Estimates for ideal, clean interfaces

We ran ML-estimated r2SCAN+rVV10 on I-42d CdGeAs2(110) on Fm-3m CaO(100) and found that its work of separation W_sep is 0.5 J m-2.